- Co2CdGeTe2S2 (C2), (100) surface: ML-r2SCAN+rVV10 ionisation energy 5.01 eV
- orthorhombic Be$_4$FePS$_4$ (Pmn2$_1$), (010) surface: ML-DFT (r2SCAN) ionisation energy 5.71 eV
- Li2NiZn(PO4)2 (P21/m), (10-2) surface: ML-r2SCAN+U ionisation energy 6.51 eV
- SiO2 (P3221), (01-11) surface: ML-DFT (PBEsol) ionisation energy 8.02 eV
- tetragonal CdCaCl$_4$ (P-42m), (112) surface: ML-r2SCAN+rVV10 ionisation energy 7.81 eV
- monoclinic Bi$_3$AsTe$_6$ (P2$_1$/m), (30-1) surface: ML-r2SCAN+rVV10 ionisation energy 4.89 eV
- FrFePO4·6H2O (Imm2), (110) surface: ML-r2SCAN+U ionisation energy 3.87 eV
- rhombohedral GdIrO$_3$ (R-3), (11-23) surface: ML-DFT (r2SCAN) ionisation energy 4.21 eV
- orthorhombic PbBiO$_2$Br (lead bismuth oxybromide) (Cmmm), (201) surface: ML-DFT (r2SCAN) ionisation energy 5.80 eV
- tetragonal ordered Cu$_3$Ta$_{0.6}$Nb$_{0.4}$S$_4$ (P-42m), (001) surface: ML-DFT (r2SCAN) ionisation energy 4.77 eV
- monoclinic Li$_2$NS$_3$ (C2/c), (10-2) surface: ML-DFT (r2SCAN) ionisation energy 5.40 eV
- Sm7TaAl22O46 (C222), (010) surface: ML-DFT (r2SCAN) (remark: 4f levels left out) ionisation energy 6.27 eV
- KOSnBi (P212121), (110) surface: ML-DFT (r2SCAN) ionisation energy 3.74 eV
- hexagonal MnSnO$_3$ (manganese metastannate) (P6$_3$cm), (11-20) surface: ML-r2SCAN+U ionisation energy 5.38 eV
- trigonal Na$_6$LiTm$_{14}$As$_7$S$_{14}$ (P-3), (3-1-22) surface: ML-r2SCAN+rVV10 (remark: 4f levels left out) ionisation energy 4.37 eV
- Cs2HfAl4Sn3O12 (P-31m), (10-10) surface: ML-r2SCAN+rVV10 ionisation energy 4.87 eV
- NaCrBr2O7 (C2), (11-1) surface: ML-r2SCAN+U ionisation energy 6.28 eV
- orthorhombic Ca$_2$Cr$_2$O$_7$ (Pnma), (101) surface: ML-DFT (r2SCAN) ionisation energy 4.71 eV
- MgHgTe2 (P-4m2), (112) surface: ML-DFT (r2SCAN) ionisation energy 5.62 eV
- lead(II) thiocyanate (C2/c, no. 15), (010) slab: ML-r2SCAN+rVV10 ionisation energy 6.35 eV
- orthorhombic MoOF$_3$ (molybdenum oxide trifluoride) (Imm2), (013) surface: ML-r2SCAN+U ionisation energy 7.41 eV
- monoclinic C$_7$H$_{15}$NO$_3$ (P2$_1$), (001) surface: ML-DFT (r2SCAN) ionisation energy 5.58 eV
- RbSnBi (I-42d), (110) surface: ML-r2SCAN+rVV10 ionisation energy 3.47 eV
- GeIrTe (P21/c), (010) surface: ML-r2SCAN+rVV10 ionisation energy 5.20 eV
- triclinic Mg$_4$ZrN$_4$ (P-1), (01-1) surface: ML-r2SCAN+rVV10 ionisation energy 3.98 eV
- orthorhombic Hf$_3$Sn$_2$O$_{10}$ (Cmm2), (010) surface: ML-DFT (r2SCAN) ionisation energy 7.61 eV
- rhombohedral K$_3$Y$_2$TcSO$_5$ (R3m), (11-20) surface: ML-DFT (r2SCAN) ionisation energy 1.99 eV
- TaReI4 (Cmc21), (100) surface: ML-DFT (r2SCAN) ionisation energy 5.43 eV
- monoclinic PbFe$_2$Cl$_8$ (C2/m), (131) surface: ML-r2SCAN+U ionisation energy 7.84 eV
- tetragonal Ag$_2$SrO$_4$ (I4$_1$/amd), (001) surface: ML-r2SCAN+U+rVV10 ionisation energy 5.94 eV
- orthorhombic NaAlF$_4$ (sodium aluminum tetrafluoride) (Pmmn), (001) surface: ML-DFT (r2SCAN) ionisation energy 8.42 eV
- Zn3(BiO3)2 (Pnnm), (011) surface: ML-DFT (r2SCAN) ionisation energy 5.59 eV